formula & method & remark & ΔEf [eV atom⁻¹] \\
\hline
a-ZnO-SrO-La2O3-Ta2O5 (29.1 mol% SrO, 6.7 mol% La2O3 and 5 mol% Ta2O5, balance ZnO) & ML-r²SCAN & a learned potential made the glass & -2.43 \\